## Cu2CrTe2 (R-3m)
ML-r²SCAN+rVV10 results
crystal binding energy relative to isolated atoms: 3.5 eV atom⁻¹

## La4CSe3 (#13)
ML-r2SCAN meta-GGA results
phonon band centre: 140 cm-1

## Y4ScSe4 (#87)
ML-r2SCAN meta-GGA results
solar absorptance at zero transmittance: 44 %

## BaMnHgF6 (#71)
ML-r²SCAN+rVV10 results
Θ_D: 237 K